{"compound": "a-Co₀.₃₈Nb₀.₁₆C₀.₄₆", "method": "ML-r2SCAN meta-GGA", "remark": "a learned potential made the glass", "volumetric mass density [g cm⁻³]": 7.3}
{"compound": "a-Mn₀.₃₁Ge₀.₁₉Te₀.₅", "method": "ML-r2SCAN+rVV10", "remark": "a learned potential made the glass", "volumetric mass density [g cm⁻³]": 5.5}
{"compound": "a-Hf₀.₅₉Ta₀.₃₄Al₀.₀₇O₂.₁₃₅", "method": "ML-r2SCAN+rVV10", "remark": "a learned potential made the glass", "volumetric mass density [g cm⁻³]": 8.6}
{"compound": "amorphous Fe₀.₈₂Si₀.₀₅B₀.₁₃ alloy", "method": "ML-r2SCAN meta-GGA", "remark": "a learned potential made the glass", "volumetric mass density [g cm⁻³]": 7.3}
{"compound": "a-As₀.₂₃Te₀.₅₄Se₀.₂₃", "method": "ML-r2SCAN+rVV10", "remark": "a learned potential made the glass", "volumetric mass density [g cm⁻³]": 5.2}
{"compound": "amorphous As56Ge23Te21", "method": "ML-r2SCAN+rVV10", "remark": "a learned potential made the glass", "volumetric mass density [g cm⁻³]": 5.1}
{"compound": "amorphous In2O3-doped SiO2 (3.6 mol% In2O3)", "method": "ML-r2SCAN+rVV10", "remark": "a learned potential made the glass", "volumetric mass density [g cm⁻³]": 2.5}
{"compound": "amorphous silicon lanthanum niobium oxynitride (La/(Si+La+Nb) = 0.19, Nb/(Si+La+Nb) = 0.13, N/(N+O) = 0.55)", "method": "ML-r2SCAN+rVV10", "remark": "a learned potential made the glass", "volumetric mass density [g cm⁻³]": 4.1}
{"compound": "a-Ga₀.₄₉Zn₀.₂₇Mg₀.₁₂Sn₀.₁₂O₁.₃₆₅", "method": "ML-r2SCAN+rVV10", "remark": "a learned potential made the glass", "volumetric mass density [g cm⁻³]": 5.3}
{"compound": "a-In₀.₇₅Sn₀.₁₅Zn₀.₁O₁.₅₃", "method": "ML-r2SCAN+rVV10", "remark": "a learned potential made the glass", "volumetric mass density [g cm⁻³]": 6.8}
{"compound": "amorphous Ti91Sr9 oxide", "method": "ML-r2SCAN+rVV10", "remark": "a learned potential made the glass", "volumetric mass density [g cm⁻³]": 4.0}
{"compound": "amorphous Hf57Zr24Ti11Mo8 oxide", "method": "ML-r2SCAN+rVV10", "remark": "a learned potential made the glass", "volumetric mass density [g cm⁻³]": 7.6}
{"compound": "a-Ge₀.₄₄Sb₀.₂₂Te₀.₁₁Se₀.₂₃", "method": "ML-r2SCAN+rVV10", "remark": "a learned potential made the glass", "volumetric mass density [g cm⁻³]": 5.3}
{"compound": "amorphous Co₀.₆₅Si₀.₁₆B₀.₁₉ alloy", "method": "ML-r2SCAN meta-GGA", "remark": "a learned potential made the glass", "volumetric mass density [g cm⁻³]": 7.6}
{"compound": "amorphous Al86Ti9Ta5 oxide", "method": "ML-r2SCAN+rVV10", "remark": "a learned potential made the glass", "volumetric mass density [g cm⁻³]": 3.6}
{"compound": "a-Si₀.₆₉Al₀.₁₇B₀.₁₄O₁.₈₄₅", "method": "ML-r2SCAN+rVV10", "remark": "a learned potential made the glass", "volumetric mass density [g cm⁻³]": 2.2}
{"compound": "a-Si₀.₇₅Ta₀.₂₅O₂.₁₂₅", "method": "ML-r2SCAN+rVV10", "remark": "a learned potential made the glass", "volumetric mass density [g cm⁻³]": 3.6}
{"compound": "a-Sb₀.₃₄Se₀.₆₂S₀.₀₄", "method": "ML-r2SCAN+rVV10", "remark": "a learned potential made the glass", "volumetric mass density [g cm⁻³]": 5.1}
{"compound": "a-Ga₀.₁₄Te₀.₅₇S₀.₂₉", "method": "ML-r2SCAN+rVV10", "remark": "a learned potential made the glass", "volumetric mass density [g cm⁻³]": 4.9}
{"compound": "a-W₀.₅₄P₀.₄₆O₂.₇₇", "method": "ML-r2SCAN+rVV10", "remark": "a learned potential made the glass", "volumetric mass density [g cm⁻³]": 4.3}
{"compound": "amorphous Ti59Fe41 oxynitride with 30% N", "method": "ML-r2SCAN+rVV10", "remark": "a learned potential made the glass", "volumetric mass density [g cm⁻³]": 4.5}
{"compound": "amorphous Ge45As10Se37Te8", "method": "ML-r2SCAN+rVV10", "remark": "a learned potential made the glass", "volumetric mass density [g cm⁻³]": 4.9}
{"compound": "a-La₀.₆₃Al₀.₃₇O₁.₅", "method": "ML-r2SCAN+rVV10", "remark": "a learned potential made the glass", "volumetric mass density [g cm⁻³]": 5.3}
{"compound": "amorphous Ni58W24B18", "method": "ML-r2SCAN meta-GGA", "remark": "a learned potential made the glass", "volumetric mass density [g cm⁻³]": 12.1}